ML-r2SCAN predicts that crystalline Sr on amorphous SiO2 (remark: a learned potential made the glass; this method failed a lab check) has an effective gate work function φm,eff of 2.8 eV.
ML-r2SCAN predicts that the CoPt–a-HfO2 interface (remark: a learned potential made the glass; this method failed a lab check) has an effective gate work function φm,eff of 4.8 eV.
ML-r2SCAN gives the Hf3Sn–a-HfSiO4 interface (remark: a learned potential made the glass; this method failed a lab check) an effective gate work function φm,eff of 4.0 eV.
ML-r2SCAN predicts that the crystalline MoW–a-SiO2 interface (remark: a learned potential made the glass; this method failed a lab check) has an effective gate work function φm,eff of 4.2 eV.
ML-r2SCAN gives the largely disordered Tl–a-Al2O3 interface (remark: a learned potential made the glass; this method failed a lab check) an effective gate work function φm,eff of 3.8 eV.
ML-r2SCAN gives BaAg on amorphous HfO2 (remark: a learned potential made the glass; this method failed a lab check) an effective gate work function φm,eff of 3.3 eV.
ML-r2SCAN predicts that the Fe3Ru–a-Al2O3 interface (remark: a learned potential made the glass; this method failed a lab check) has an effective gate work function φm,eff of 4.5 eV.
ML-r2SCAN gives the crystalline ScZrN2–a-Al2O3 interface (remark: a learned potential made the glass; this method failed a lab check) an effective gate work function φm,eff of 3.2 eV.
ML-r2SCAN gives the crystalline Sr–a-HfSiO4 interface, with 2 O/nm² at the interface (remark: a learned potential made the glass; this method failed a lab check) an effective gate work function φm,eff of 3.7 eV.
ML-r2SCAN predicts that the largely disordered LuPt–a-HfSiO4 interface (remark: a learned potential made the glass; this method failed a lab check) has an effective gate work function φm,eff of 3.8 eV.
ML-r2SCAN predicts that the crystalline TiWC2–a-HfO2 interface, with 2 O/nm² at the interface (remark: a learned potential made the glass; this method failed a lab check) has an effective gate work function φm,eff of 5.1 eV.
ML-r2SCAN predicts that the Ti3Si–a-ZrO2 interface (remark: a learned potential made the glass; this method failed a lab check) has an effective gate work function φm,eff of 3.8 eV.
ML-r2SCAN predicts that the CrPb–a-SiO2 interface (remark: a learned potential made the glass; this method failed a lab check) has an effective gate work function φm,eff of 4.1 eV.
ML-r2SCAN predicts that Sc3Ir on amorphous ZrO2 with 4.5 O/nm² between them (remark: a learned potential made the glass; this method failed a lab check) has an effective gate work function φm,eff of 3.5 eV.
ML-r2SCAN predicts that the MoMn–a-HfO2 interface (remark: a learned potential made the glass; this method failed a lab check) has an effective gate work function φm,eff of 3.9 eV.
ML-r2SCAN predicts that the AlTa–a-ZrO2 interface, with 7 O/nm² at the interface (remark: a learned potential made the glass; this method failed a lab check) has an effective gate work function φm,eff of 3.7 eV.
ML-r2SCAN gives the Ba3Ir–a-HfO2 interface (remark: a learned potential made the glass; this method failed a lab check) an effective gate work function φm,eff of 3.2 eV.
ML-r2SCAN gives largely disordered Tl3Ni on amorphous Al2O3 (remark: a learned potential made the glass; this method failed a lab check) an effective gate work function φm,eff of 3.8 eV.
ML-r2SCAN predicts that the crystalline LuC–a-Al2O3 interface, with 2 O/nm² at the interface (remark: a learned potential made the glass; this method failed a lab check) has an effective gate work function φm,eff of 3.4 eV.
ML-r2SCAN predicts that the VZn–a-ZrO2 interface (remark: a learned potential made the glass; this method failed a lab check) has an effective gate work function φm,eff of 3.9 eV.
ML-r2SCAN predicts that crystalline Rh3Ag on amorphous ZrO2 with 2 O/nm² between them (remark: a learned potential made the glass; this method failed a lab check) has an effective gate work function φm,eff of 5.1 eV.
ML-r2SCAN gives AgPb on amorphous ZrO2 (remark: a learned potential made the glass; this method failed a lab check) an effective gate work function φm,eff of 4.1 eV.
ML-r2SCAN predicts that the HfTi–a-ZrO2 interface, with 2 O/nm² at the interface (remark: a learned potential made the glass; this method failed a lab check) has an effective gate work function φm,eff of 3.6 eV.
ML-r2SCAN gives the AlPb–a-HfO2 interface (remark: a learned potential made the glass; this method failed a lab check) an effective gate work function φm,eff of 3.6 eV.